| formula | space group | theory | remark | result |
|---|---|---|---|---|
| Y(0001) on top of NiSi(011) | - | ML-r²SCAN+rVV10 | this method failed a lab check | metal–substrate work of adhesion W_a (not exceeding 2σ_metal) 2.39 J/m^2 |
| YAlTe3 | Cm, monoclinic | ML-r2SCAN | - | band gap E_g neglecting spin-orbit coupling (r2SCAN) 1.07 eV |
| TlCu2InS4 | P3, trigonal | ML-r2SCAN | - | volume-normalized absorption cross section of a small nanosphere in water (700–1350 nm) 4.46 μm²/μm³ |
| Na2CuH9C15Cl15O6 | C2/m, monoclinic | ML-r²SCAN+rVV10 | - | bulk modulus of elasticity 14 GPa |
| Pd2MgAl7 | P-4m2 | ML-r2SCAN | - | density of states at the Fermi level 0.277 per eV per atom |
| Y4CHf2 | P-62m, hexagonal | ML-r²SCAN+rVV10 | - | ρ × λ (worst axis) 82 ×10⁻¹⁶ Ω m² |
| La2MoC2 | P42/mnm, tetragonal | ML-r2SCAN | - | smallest eigenvalue of the unscreened plasma frequency tensor 1.81 eV |
| K2CsTlO3 | R-3m, rhombohedral | ML-r2SCAN | - | Young's modulus 38.2 GPa |